Estimated by a model fitted to DFT

{"compound": "cubic ZrMo2(111) on top of hexagonal Co(0001)", "method": "estimated r2SCAN+rVV10", "separation work [J m⁻²]": 4.74}
{"compound": "hexagonal WC(10-10) on top of monoclinic SrAl4O7(100)", "method": "estimated r2SCAN+rVV10", "remark": "this method failed a lab check: work of separation", "separation work [J m⁻²]": 0.7}
{"compound": "orthorhombic V3B4(001) on top of cubic InSb(110)", "method": "estimated r2SCAN+rVV10", "remark": "this method failed a lab check: work of separation", "separation work [J m⁻²]": 2.25}
{"compound": "orthorhombic NiGe(011) on top of orthorhombic Ir2Si(001)", "method": "estimated r2SCAN+rVV10", "separation work [J m⁻²]": 2.89}
{"compound": "Fm-3m VN(100) on Fm-3m Yb(100)", "method": "estimated r2SCAN+rVV10", "separation work [J m⁻²]": 1.67}
{"compound": "I41/amd TiO2(101) on Pa-3 RuTe2(110)", "method": "estimated r2SCAN+rVV10", "separation work [J m⁻²]": 0.31}
{"compound": "rhombohedral Ti5Al2C3(0001) on top of fcc Th(100)", "method": "estimated r2SCAN+rVV10", "separation work [J m⁻²]": 2.66}
{"compound": "CrB-type TaB(001) on top of tetragonal Zr2Si(101)", "method": "estimated r2SCAN+rVV10", "separation work [J m⁻²]": 4.5}
{"compound": "cubic Nb3Ge(100) on top of orthorhombic ScAlN2(010) [wurtzite (10-10)]", "method": "estimated r2SCAN+rVV10", "remark": "this method failed a lab check: work of separation", "separation work [J m⁻²]": 3.35}
{"compound": "tetragonal NbP(101) on top of tetragonal TaP(103)", "method": "estimated r2SCAN+rVV10", "separation work [J m⁻²]": 2.49}
{"compound": "cubic HfN(100) on top of cubic Ag2O(110)", "method": "estimated r2SCAN+rVV10", "remark": "this method failed a lab check: work of separation", "separation work [J m⁻²]": 3.87}
{"compound": "Fm-3m Co(100) on Fd-3m YNi2(100)", "method": "estimated r2SCAN+rVV10", "separation work [J m⁻²]": 4.06}
{"compound": "tetragonal CoGa3(111) on top of cubic VH2(111)", "method": "estimated r2SCAN+rVV10", "separation work [J m⁻²]": 1.96}
{"compound": "Hf(0001)/W-terminated W2B(001) interface", "method": "estimated r2SCAN+rVV10", "remark": "this method has passed no lab check, and failed one on pairs that react", "ideal work of separation (W_sep) [J m⁻²]": 5.18}
{"compound": "tetragonal V3B2(100) on top of orthorhombic SrN6(001)", "method": "estimated r2SCAN+rVV10", "remark": "this method failed a lab check: work of separation", "separation work [J m⁻²]": 2.49}
{"compound": "Pm-3m Ba3SnO(100) on Im-3m Ir3Ge7(100)", "method": "estimated r2SCAN+rVV10", "separation work [J m⁻²]": 1.93}
{"compound": "Cd(0001)/WSi-terminated W5Si3(110) interface", "method": "estimated r2SCAN+rVV10", "remark": "this method has passed no lab check, and failed one on pairs that react", "ideal work of separation (W_sep) [J m⁻²]": 2.34}
{"compound": "antiperovskite Ti3InN(111) on top of fcc Ag(100)", "method": "estimated r2SCAN+rVV10", "separation work [J m⁻²]": 2.58}
{"compound": "hexagonal WC(10-10) on top of cubic Co2MnSi(111)", "method": "estimated r2SCAN+rVV10", "separation work [J m⁻²]": 4.82}
{"compound": "tetragonal Zr5Te4(110) on top of orthorhombic TlF3(010)", "method": "estimated r2SCAN+rVV10", "remark": "this method failed a lab check: work of separation", "separation work [J m⁻²]": 3.78}
{"compound": "cubic Ir(111) on top of orthorhombic Cu2SnTe3(101)", "method": "estimated r2SCAN+rVV10", "separation work [J m⁻²]": 2.52}
{"compound": "I-42m Ag2BaGeS4(110) on Pnma SrCaSi(101)", "method": "estimated r2SCAN+rVV10", "separation work [J m⁻²]": 1.57}
{"compound": "hexagonal ZrNi3(10-10) on top of orthorhombic SrSn(111)", "method": "estimated r2SCAN+rVV10", "separation work [J m⁻²]": 2.35}
{"compound": "F-43m LiAlSi(110) on Fm-3m HfO2(110)", "method": "estimated r2SCAN+rVV10", "separation work [J m⁻²]": 1.37}
{"compound": "Pnma CoB(210) on Pbam PbZrO3(100)", "method": "estimated r2SCAN+rVV10", "remark": "this method failed a lab check: work of separation", "separation work [J m⁻²]": 1.03}
{"compound": "bcc Ta(111) on top of cubic Rb2O(111)", "method": "estimated r2SCAN+rVV10", "remark": "this method failed a lab check: work of separation", "separation work [J m⁻²]": 2.08}
{"compound": "cubic CoAl(110) on top of monoclinic TiO(201)", "method": "estimated r2SCAN+rVV10", "separation work [J m⁻²]": 2.74}
{"compound": "zircon-type NbBO4(110) on top of cubic LiBr(100)", "method": "estimated r2SCAN+rVV10", "separation work [J m⁻²]": 0.4}
{"compound": "SnSe(100) [Pnma] on top of trigonal ThCu2P2(0001)", "method": "estimated r2SCAN+rVV10", "separation work [J m⁻²]": 0.68}
{"compound": "NaCl-type ThGe(100) on top of α-Pt2Si(100)", "method": "estimated r2SCAN+rVV10", "separation work [J m⁻²]": 2.59}
{"compound": "cubic RbF(100) on top of monoclinic Al2O3(100)", "method": "estimated r2SCAN+rVV10", "separation work [J m⁻²]": 0.66}
{"compound": "I4/mmm In(110) on I41md NbAs(001)", "method": "estimated r2SCAN+rVV10", "separation work [J m⁻²]": 3.06}